crystal & symmetry & system & functional & remark & result \\
\hline
MgCo$_2$SbO$_6$ & No. 146 & - & ML-r²SCAN+U & without LO-TO splitting & highest zone-center phonon frequency 683 cm⁻¹ \\
AlAs$_{0.3125}$P$_{0.5}$Sb$_{0.1875}$/aluminum phosphide heterostructure on GaAs(001) & - & - & ML-HSE06 + SOC & this method failed a lab check & hole barrier from the first layer into the second 0.5 eV \\
Ba$_2$Ni$_2$Zn & No. 166 & Ba$_{i}$ diffusion, path: the easiest & ML-r²SCAN+rVV10 on a learned potential's paths & - & migration barrier 0.4 eV \\
BaTa$_2$O$_6$ (barium metatantalate) & No. 55 & Ba$_{i}$ diffusion, ion charge: 2, path: the easiest & ML-r²SCAN on a learned potential's paths & - & migration barrier 3.3 eV \\